Estimated by a model fitted to DFT

Within surrogate r2SCAN+rVV10, Nb(110) on Ta-ended TaB2(0001) (aluminium diboride structure) (remark: this method has passed no lab check, and failed one on pairs that react) is found to have a work of interfacial separation per unit area of 5.4 J m⁻².

Within surrogate r2SCAN+rVV10, Fm-3m Co2MnGe(110) on Pm-3m PrHg(100) is found to have an interface separation energy of 3.1 J m⁻².

Within surrogate r2SCAN+rVV10, Co(0001) on ZrC(110) (rock salt structure) (remark: this method has passed no lab check, and failed one on pairs that react) is found to have a work of interfacial separation per unit area of 4.27 J m⁻².

the TaP(103)/Ge4As2Te7(0001) interface was studied in surrogate r2SCAN+rVV10 (remark: this method failed a lab check: work of separation), where its interface separation energy equals 0.58 J m⁻².

Within surrogate r2SCAN+rVV10, the Pt(110)/trigonal SiO2(10-11) interface (remark: this method failed a lab check: work of separation) is found to have an interface separation energy of 2.06 J m⁻².

P-4m2 Ga2AsP(100) [zincblende (110)] on Fm-3m Rb2S(110) was studied in surrogate r2SCAN+rVV10, where its interface separation energy equals 0.75 J m⁻².

the NdTe(100)/rhombohedral Ga2O3(0001) interface was studied in surrogate r2SCAN+rVV10 (remark: this method failed a lab check: work of separation), where its interface separation energy equals 1.62 J m⁻².

the Ir(111)/Na2Te(110) interface was studied in surrogate r2SCAN+rVV10 (remark: this method failed a lab check: work of separation), where its interface separation energy equals 1.36 J m⁻².

Within surrogate r2SCAN+rVV10, the Nb5Te4(110)/wurtzite CuI(11-20) interface (remark: this method failed a lab check: work of separation) is found to have an interface separation energy of 0.3 J m⁻².

P-421m BaS3(101) on F-43m InP(111)A was studied in surrogate r2SCAN+rVV10, where its interface separation energy equals 0.54 J m⁻².

the ThRh3(111)/Sn(100) interface was studied in surrogate r2SCAN+rVV10, where its interface separation energy equals 3 J m⁻².

Within surrogate r2SCAN+rVV10, the Nb5Si3(101)/SnNb2O6(100) interface (remark: this method failed a lab check: work of separation) is found to have an interface separation energy of 2.33 J m⁻².

Within surrogate r2SCAN+rVV10, P63/mmc Ta2GaC(0001) on P63mc CdS(0001)A (remark: this method failed a lab check: work of separation) is found to have an interface separation energy of 2.77 J m⁻².

the AlP(100)/LiCl(100) interface was studied in surrogate r2SCAN+rVV10, where its interface separation energy equals 0.47 J m⁻².

Within surrogate r2SCAN+rVV10, the YAg(110)/TiAl3(101) interface is found to have an interface separation energy of 2.73 J m⁻².

Within surrogate r2SCAN+rVV10, the YIr2(111)/cubic C(111) interface (remark: this method failed a lab check: work of separation) is found to have an interface separation energy of 4.28 J m⁻².

Within surrogate r2SCAN+rVV10, the Hf2N2S(0001)/Ba2ZnN2(101) interface is found to have an interface separation energy of 0.64 J m⁻².

Fm-3m Ir(110) on P63/mmc PdTe(0001) was studied in surrogate r2SCAN+rVV10, where its interface separation energy equals 3.34 J m⁻².

Fm-3m Au(100) on Cmcm NbB(010) was studied in surrogate r2SCAN+rVV10, where its interface separation energy equals 3.74 J m⁻².

Within surrogate r2SCAN+rVV10, the Mo5Ge3(110)/rhombohedral GeTe(11-20) interface (remark: this method failed a lab check: work of separation) is found to have an interface separation energy of 2.29 J m⁻².

the Nb5N6(0001)/Mo(110) interface was studied in surrogate r2SCAN+rVV10, where its interface separation energy equals 2.4 J m⁻².

the LaCd(111)/Tc(10-11) interface was studied in surrogate r2SCAN+rVV10, where its interface separation energy equals 3.17 J m⁻².

Within surrogate r2SCAN+rVV10, P63/mmc Cd(10-11) on Fm-3m Pd(110) is found to have an interface separation energy of 3.56 J m⁻².

Within surrogate r2SCAN+rVV10, the Sm(0001)/LaCuO2(01-12) interface (remark: this method failed a lab check: work of separation) is found to have an interface separation energy of 1.65 J m⁻².